intermetallic Ta6AlPt (space group R-3); ML-DFT (r2SCAN); (ρλ)_max (worst transport axis) 15.0 ×10⁻¹⁶ Ω m²
intermetallic YSc2Cu (space group Cmcm); ML-DFT (r2SCAN); (ρλ)_max (worst transport axis) 44.7 ×10⁻¹⁶ Ω m²
ErCo12Cu6As3ClO29 (space group P31m); ML-r2SCAN+U; (ρλ)_max (worst transport axis) 277 ×10⁻¹⁶ Ω m²
zirconium nickel rhodium silicide ZrNiRhSi2 (space group I4/mmm); ML-DFT (r2SCAN); (ρλ)_max (worst transport axis) 17.5 ×10⁻¹⁶ Ω m²
Au2SiTe3 (space group Imm2); ML-r2SCAN+rVV10; (ρλ)_max (worst transport axis) 175 ×10⁻¹⁶ Ω m²
intermetallic TiCuBi (space group Pmma); ML-r2SCAN+rVV10; (ρλ)_max (worst transport axis) 124 ×10⁻¹⁶ Ω m²
strontium beryllium silicide SrBe9Si4 (space group I4/mcm); ML-DFT (r2SCAN); (ρλ)_max (worst transport axis) 34.0 ×10⁻¹⁶ Ω m²
intermetallic CrFeTa4Ga2 (space group P4/mmm); ML-DFT (r2SCAN); (ρλ)_max (worst transport axis) 28.0 ×10⁻¹⁶ Ω m²
Y2Ti4Ga3Si3 (space group C2/c); ML-DFT (r2SCAN); (ρλ)_max (worst transport axis) 37.6 ×10⁻¹⁶ Ω m²
TbBaSn (space group P63/mmc); ML-DFT (r2SCAN); (ρλ)_max (worst transport axis) 33.9 ×10⁻¹⁶ Ω m²
intermetallic Mg56Zn4Ir3Rh (space group Amm2); ML-DFT (r2SCAN); (ρλ)_max (worst transport axis) 23.1 ×10⁻¹⁶ Ω m²
Sc15Si6Sn4Ge4Sb16 (space group P1); ML-DFT (r2SCAN); (ρλ)_max (worst transport axis) 97 ×10⁻¹⁶ Ω m²
intermetallic GaCuAl2 (space group P4/mmm); ML-DFT (r2SCAN); (ρλ)_max (worst transport axis) 7.6 ×10⁻¹⁶ Ω m²
intermetallic Sn5Mo6Ga (space group Cmmm); ML-DFT (r2SCAN); (ρλ)_max (worst transport axis) 29.3 ×10⁻¹⁶ Ω m²
Sr2In5Sn (space group I4mm); ML-DFT (r2SCAN); (ρλ)_max (worst transport axis) 31.8 ×10⁻¹⁶ Ω m²
Zr4Al3Cu2Ag9Sn12 (space group R3m); ML-DFT (r2SCAN); (ρλ)_max (worst transport axis) 79 ×10⁻¹⁶ Ω m²
tungsten niobium germanide W2NbGe (space group Cmcm); ML-DFT (r2SCAN); (ρλ)_max (worst transport axis) 20.3 ×10⁻¹⁶ Ω m²
intermetallic Sr4Pt3Ag (space group Pmm2); ML-DFT (r2SCAN); (ρλ)_max (worst transport axis) 47.9 ×10⁻¹⁶ Ω m²
silver zinc germanide AgZnGe2 (space group P4/nmm); ML-DFT (r2SCAN); (ρλ)_max (worst transport axis) 17.7 ×10⁻¹⁶ Ω m²
scandium iron arsenide ScFe2As2 (space group I4/mmm); ML-DFT (r2SCAN); (ρλ)_max (worst transport axis) 29.4 ×10⁻¹⁶ Ω m²
Ba14La42Sc7Nb7Zn6 (space group C2/m); ML-DFT (r2SCAN); (ρλ)_max (worst transport axis) 68 ×10⁻¹⁶ Ω m²
In3HfCu4 (space group I4/mmm); ML-DFT (r2SCAN); (ρλ)_max (worst transport axis) 21.8 ×10⁻¹⁶ Ω m²
Eu6RuO12 (space group R-3); ML-DFT (r2SCAN); (ρλ)_max (worst transport axis) 139 ×10⁻¹⁶ Ω m²
intermetallic Ag6InBi (space group Pmm2); ML-DFT (r2SCAN); (ρλ)_max (worst transport axis) 18.4 ×10⁻¹⁶ Ω m²
intermetallic CaYAl (space group P63/mmc); ML-DFT (r2SCAN); (ρλ)_max (worst transport axis) 103 ×10⁻¹⁶ Ω m²
FZnGa (space group C2/m); ML-DFT (r2SCAN); (ρλ)_max (worst transport axis) 118 ×10⁻¹⁶ Ω m²
V8Zn5Ga2Au2O6 (space group Pm); ML-DFT (r2SCAN); (ρλ)_max (worst transport axis) 145 ×10⁻¹⁶ Ω m²
scandium silver antimonide Sc6AgSb2 (space group P-62m); ML-r2SCAN+rVV10; (ρλ)_max (worst transport axis) 58 ×10⁻¹⁶ Ω m²
DyZr2Si2 (space group I4/mmm); ML-DFT (r2SCAN); (ρλ)_max (worst transport axis) 22.6 ×10⁻¹⁶ Ω m²
Ti5WCo6 (space group Immm); ML-DFT (r2SCAN); (ρλ)_max (worst transport axis) 17.2 ×10⁻¹⁶ Ω m²
intermetallic Y5Ga2Sn (space group P63/mcm); ML-DFT (r2SCAN); (ρλ)_max (worst transport axis) 54 ×10⁻¹⁶ Ω m²
EuCo2Ni15Sn2P6 (space group I4/mmm); ML-DFT (r2SCAN); (ρλ)_max (worst transport axis) 49.8 ×10⁻¹⁶ Ω m²